Estimated by a model fitted to DFT

| Crystal | Case | Method | Remark | Result |
|---|---|---|---|---|
| monoclinic HfO₂ | beryllium on the hafnium site complexed with a hydrogen interstitial (Be_Hf–Hᵢ) | surrogate HSE | - | pairing energy for neutral pair from neutral constituents (isolated defects minus complex) 5.19 eV |
| 4H-SiC | boron on the carbon site complexed with barium on the carbon site (B_C–Ba_C) | ML-HSE | shallow levels aren't counted | trap level E_t − E_v (3+/2+) 0.04 eV |